Approximate values: calculated results with some random noise added.

Within approximate HSE06 + spin-orbit coupling, the hole barrier from the first layer into the second for InₓGa₁₋ₓAs (x = 0.375)/In₀.₀₆₂₅Al₀.₉₃₇₅As₀.₆₂₅Sb₀.₃₇₅ on a (001) InP substrate comes to about 0.2 eV.
Within approximate HSE06 + spin-orbit coupling, the hole barrier from the first layer into the second for In0.625Ga0.375As0.875P0.125/In0.5Ga0.5As on In0.5625Al0.4375As(110) comes to 0.00 eV.
The approximate HSE06 + spin-orbit coupling number for the hole barrier from the first layer into the second of AlₓGa₁₋ₓAs (x = 0.5625)/Si₀.₀₆₂₅Ge₀.₈₇₅Sn₀.₀₆₂₅ on a (110) Ge substrate is -1.01 eV.
As for ZnO/MgₓZn₁₋ₓO (x = 0.25) on a (101̄0) GaN substrate (remark: this method failed a lab check: barrier for holes), the hole barrier from the first layer into the second with approximate HSE06 + spin-orbit coupling comes out at about 0.09 eV.
According to approximate dielectric-dependent hybrid + spin-orbit coupling, the hole barrier from the first layer into the second for β-(AlₓIn₁₋ₓ)₂O₃ (x = 0.75)/β-(AlₓGa₁₋ₓ)₂O₃ (x = 0.125) on a (001) β-Ga₂O₃ substrate (remark: this method failed a lab check: barrier for holes) equals about -0.38 eV.
Question: For InP/InₓGa₁₋ₓAs (x = 0.875) on a (110) InP substrate, what is the hole barrier from the first layer into the second in approximate HSE06 + spin-orbit coupling? Answer: about -0.66 eV.
Property: hole barrier from the first layer into the second; system: GaSb/In₀.₁₂₅Ga₀.₈₇₅As₀.₀₆₂₅Sb₀.₉₃₇₅ on a (001) GaSb substrate; approximate HSE06 + spin-orbit coupling value: -0.03 eV.
